- SrBiGaO4 in Cmcm: ML-r2SCAN, quasi-harmonic to first order mean linear thermal expansion at 300 K by r2SCAN 8.9 10⁻⁶/K
- YLiN2 in R-3m: ML-r2SCAN, quasi-harmonic to first order mean linear thermal expansion at 300 K by r2SCAN 18.7 10⁻⁶/K